Provenance: each value below was estimated by a machine-learned model emulating the named method, and none was calculated or measured. Some random noise has been added.

Estimated work of separation for the Fe (110)/SrF₂ (111) interface after the addition of B at a coverage of 0.40 ML (remark: this method failed a lab check: a work of adhesion's change between two substrates) (ML-estimated r²SCAN+rVV10): 0.58 J m⁻².
For reference, the ML-estimated r²SCAN relaxed interfacial work of separation for Au (111)/La₂O₃ (0001) with Ti at 10.7 atoms per nm² between film and substrate (remark: not checked against measurements) is about 2.0 J m⁻².
The short answer is that the ML-estimated r²SCAN+rVV10 work of separation after relaxation for the RuAl (110)/WC-terminated W₂C (110) junction incorporating 3.8 B atoms per square nanometre (remark: this method has passed no lab check, and failed one on pairs that react) is 3.9 J m⁻².
Using ML-estimated r²SCAN+rVV10, we find that the relaxed film-substrate work of separation for the interface between Ir (111) and MgWO₄ (010) containing O at a dose of 1.2e15 cm^-2 (remark: this method failed a lab check: a work of adhesion's change between two substrates) is 0.3 J m⁻².
For the Cu (001)/TaB (111) boundary decorated with an amount of F equivalent to 1/3 ML (remark: not checked against measurements), the relaxed adhesion energy (work per area to split the interface, minimized over which surface keeps the impurity) at the ML-estimated r²SCAN level of theory is 1.1 J m⁻².
Question: For the Cr (110)/B-terminated ScB₂ (11-21) interface after the addition of 10.7 atoms/nm² of N (remark: this method has passed no lab check, and failed one on pairs that react), what is the work of separation (relaxed separated slabs minus the joined interface, per unit area, with the impurity on its preferred side) in ML-estimated r²SCAN+rVV10? Answer: 3.26 J m⁻².
The ML-estimated r²SCAN+rVV10 work of separation after relaxation for the Pb (111)/MgO (110) boundary decorated with 8.0 atoms/nm² of N (remark: this method failed a lab check: a work of adhesion's change between two substrates) is 0.5 J m⁻².
With ML-estimated r²SCAN+rVV10, the work of adhesion (energy per area to part the interface into relaxed surfaces, leaving the impurity where the energy is lower) for an overlayer of Sb (0001) on Hf-terminated HfB₂ (0001) with 9.8 Al atoms per square nanometre at the buried interface (remark: this method has passed no lab check, and failed one on pairs that react) is 1.2 J m⁻².
The ML-estimated r²SCAN+rVV10 work of separation for a film of Cu (111) on ZrN (110) with an amount of B equivalent to 1/3 ML at the interface (remark: this method has passed no lab check, and failed one on pairs that react) is 2.9 J m⁻².
The impurity-modified work of separation for Ga (010) on VN (110) with Si impurities at 5.9e14 cm⁻² between them (remark: this method has passed no lab check, and failed one on pairs that react), according to ML-estimated r²SCAN+rVV10, is 2.30 J m⁻².
The ML-estimated r²SCAN data give the relaxed work of separation (impurity left on the energetically preferred surface) for the Rh (111)/LiNbO₃ (11-20) interface with 2.4 atoms of B per square nanometre (remark: not checked against measurements) as about 0.80 J m⁻².
Modelling Nb (110) bonded to LiF (110) with N at an areal density of 9.0 nm^-2 in between (remark: this method failed a lab check: a work of adhesion's change between two substrates) with ML-estimated r²SCAN+rVV10, one finds that the separation energy per unit area (after relaxation, impurity kept on the side that minimizes the energy) is 1.3 J m⁻².
For the impurity-modified work of separation of SnO₂ (101) covered first with an amount of O equivalent to 1/4 ML and then with Cu (111) (remark: this method failed a lab check: a work of adhesion's change between two substrates), ML-estimated r²SCAN+rVV10 yields 2.1 J m⁻².
ML-estimated r²SCAN+rVV10 puts the film-substrate work of separation (including relaxation, with the impurity remaining on the surface where it is more stable) for a layer of Al (111) on a substrate of HfSi₂ (101) with Cl at a dose of 1.3e15 cm^-2 sandwiched between them (remark: this method has passed no lab check, and failed one on pairs that react) at 1.1 J m⁻².
For Sr (111) on Al-terminated Ti₂AlC (0001) with 5.7 F atoms per square nanometre between them (remark: this method has passed no lab check, and failed one on pairs that react), the ML-estimated r²SCAN+rVV10 relaxed film-substrate work of separation is 1.0 J m⁻².
